Properties predicted by machine learning for known or invented materials (not calculations).

Within ML-DFT (r2SCAN), K3Cu(ON)4 in R3c (remark: without LO-TO splitting) is found to have a highest zone-center phonon of 1630 cm-1.
PbBi2O4 in C2 was studied in ML-PBE0 (remark: without LO-TO splitting), where its highest zone-center phonon equals 598 cm-1.
ZnCdMg2Te4 in #82 was studied in ML-HSEsol (remark: without LO-TO splitting), where its highest zone-center phonon equals 264 cm-1.
Within ML-DFT (r2SCAN), Cu2Ca3O4Cl2 in #139 (remark: without LO-TO splitting) is found to have a highest zone-center phonon of 615 cm-1.